# A fitted model's guesses (not first-principles results)

In0.8125Al0.1875Sb/In0.875Al0.0625Ga0.0625Sb heterojunction on InSb(110) / ML-HSE06 + SOC (remark: this method failed a lab check) / valence band step from In0.875Al0.0625Ga0.0625Sb to In0.8125Al0.1875Sb -0.04 eV
In0.875Al0.125As0.3125P0.6875/In0.75Ga0.25As on InP(001) / ML-HSE06 + SOC (remark: this method failed a lab check) / valence band step from In0.75Ga0.25As to In0.875Al0.125As0.3125P0.6875 -0.40 eV
GaAs0.9375P0.0625/aluminum arsenide heterojunction on GaP0.6875Sb0.3125(001) / ML-HSE06 + SOC (remark: this method failed a lab check) / valence band step from AlAs to GaAs0.9375P0.0625 0.57 eV
Al0.1875Ga0.8125N/In0.25Al0.375Ga0.375N heterojunction on Al0.75Ga0.25N(0001) / ML-HSE06 + SOC (remark: this method failed a lab check) / valence band step from In0.25Al0.375Ga0.375N to Al0.1875Ga0.8125N -0.21 eV
In0.125Ga0.875As/In0.375Al0.4375Ga0.1875P heterojunction on InP(001) / ML-HSE06 + SOC (remark: this method failed a lab check) / valence band step from In0.375Al0.4375Ga0.1875P to In0.125Ga0.875As 0.57 eV
In0.5625Ga0.4375As/InAs0.875P0.125 heterojunction on InP(001) / ML-HSE06 + SOC (remark: this method failed a lab check) / valence band step from InAs0.875P0.125 to In0.5625Ga0.4375As -0.07 eV
Si0.78125Ge0.21875/silicon heterojunction on Si0.25Ge0.75(001) / ML-HSE06 + SOC (remark: this method failed a lab check) / valence band step from Si to Si0.78125Ge0.21875 0.10 eV
Al0.4375Ga0.5625As/GaAs0.9375P0.0625 heterojunction on In0.048Ga0.952As(110) / ML-HSE06 + SOC (remark: this method failed a lab check) / valence band step from GaAs0.9375P0.0625 to Al0.4375Ga0.5625As -0.24 eV
Al0.875Ga0.125As0.6875P0.3125/Al0.1875Ga0.8125As on GaAs(001) / ML-HSE06 + SOC (remark: this method failed a lab check) / valence band step from Al0.1875Ga0.8125As to Al0.875Ga0.125As0.6875P0.3125 -0.51 eV
In0.5Ga0.5As0.6875Sb0.3125/In0.1875Al0.8125As0.3125Sb0.6875 heterojunction on GaSb(001) / ML-HSE06 + SOC (remark: this method failed a lab check) / valence band step from In0.1875Al0.8125As0.3125Sb0.6875 to In0.5Ga0.5As0.6875Sb0.3125 0.20 eV
Al0.375Ga0.625As0.375P0.625/Hg0.0625Zn0.9375Se heterojunction on In0.232Ga0.768As(001) / ML-HSE06 + SOC (remark: this method failed a lab check) / valence band step from Hg0.0625Zn0.9375Se to Al0.375Ga0.625As0.375P0.625 0.50 eV
zinc oxide/In0.25Al0.4375Ga0.3125N heterojunction on In0.1875Al0.8125N(10−10) / ML-HSE06 + SOC (remark: this method failed a lab check) / valence band step from In0.25Al0.4375Ga0.3125N to ZnO 0.11 eV
In0.125Ga0.875As0.125Sb0.875/In0.3125Ga0.6875As0.3125P0.6875 heterojunction on InP(110) / ML-HSE06 + SOC (remark: this method failed a lab check) / valence band step from In0.3125Ga0.6875As0.3125P0.6875 to In0.125Ga0.875As0.125Sb0.875 0.95 eV
Mg0.25Zn0.75O/In0.1875Ga0.8125N heterojunction on ZnO(0001) / ML-HSE06 + SOC (remark: this method failed a lab check) / valence band step from In0.1875Ga0.8125N to Mg0.25Zn0.75O -0.33 eV
Zn0.5Mg0.5S0.625Se0.375/In0.625Al0.0625Ga0.3125As0.625P0.375 heterojunction on In0.0625Ga0.9375As(001) / ML-HSE06 + SOC (remark: this method failed a lab check) / valence band step from In0.625Al0.0625Ga0.3125As0.625P0.375 to Zn0.5Mg0.5S0.625Se0.375 -1.61 eV
GaAs/In0.0625Al0.9375As on GaAs0.625P0.375(001) / ML-HSE06 + SOC (remark: this method failed a lab check) / valence band step from In0.0625Al0.9375As to GaAs 0.51 eV
gallium antimonide/In0.0625Ga0.9375Sb heterojunction on GaAs0.4375Sb0.5625(001) / ML-HSE06 + SOC (remark: this method failed a lab check) / valence band step from In0.0625Ga0.9375Sb to GaSb -0.03 eV
In0.25Al0.1875Ga0.5625As/Al0.6875Ga0.3125As heterojunction on GaAs(001) / ML-HSE06 + SOC (remark: this method failed a lab check) / valence band step from Al0.6875Ga0.3125As to In0.25Al0.1875Ga0.5625As 0.39 eV
Ge/Si0.96875Ge0.03125 on Si0.90625Sn0.09375(001) / ML-HSE06 + SOC (remark: this method failed a lab check) / valence band step from Si0.96875Ge0.03125 to Ge 0.79 eV
Hg0.3125Mg0.6875Se/AlAs0.8125Sb0.1875 heterojunction on In0.3125Ga0.6875P(110) / ML-HSE06 + SOC (remark: this method failed a lab check) / valence band step from AlAs0.8125Sb0.1875 to Hg0.3125Mg0.6875Se -0.90 eV
Zn0.4375Cd0.5625Se/In0.3125Al0.6875As heterojunction on InP(001) / ML-HSE06 + SOC (remark: this method failed a lab check) / valence band step from In0.3125Al0.6875As to Zn0.4375Cd0.5625Se -0.60 eV
GaAs0.25Sb0.75/ZnSe0.375Te0.625 heterojunction on GaSb(001) / ML-HSE06 + SOC (remark: this method failed a lab check) / valence band step from ZnSe0.375Te0.625 to GaAs0.25Sb0.75 0.76 eV
In0.4375Ga0.5625As0.0625P0.9375/In0.0625Ga0.9375As0.625Sb0.375 heterojunction on GaAs(001) / ML-HSE06 + SOC (remark: this method failed a lab check) / valence band step from In0.0625Ga0.9375As0.625Sb0.375 to In0.4375Ga0.5625As0.0625P0.9375 -0.98 eV
Zn0.8125Mg0.1875S0.1875Se0.8125/germanium heterojunction on In0.4375Ga0.5625P(001) / ML-HSE06 + SOC (remark: this method failed a lab check) / valence band step from Ge to Zn0.8125Mg0.1875S0.1875Se0.8125 -1.73 eV